Surrogate-model predictions for real and hypothetical materials.

Within ML-r²SCAN, cubic Ba2Cr3O6 (I-43m) is found to have an electronic permittivity by r2SCAN of 5.69.
Within ML-HSE06, on the structure from r²SCAN+U, monoclinic BaMn(AsO4)2 (C2/m) is found to have an electronic permittivity of 3.64.